# A fitted model's guesses for known or invented materials (not first-principles results)

| compound | space group | method | remark | result |
|---|---|---|---|---|
| a-SiO2/a-HfO2 interface with Ca–Tc oxide interlayer (cation ratio 75:25) | - | ML-r²SCAN | a learned potential made the glass; this method failed a lab check; the HfO2 is largely crystalline | threshold voltage shift -0.674 V |
| Cl2CrO2 | #4 | ML-r²SCAN+rVV10 | - | effective hole mass 10.7 m_e |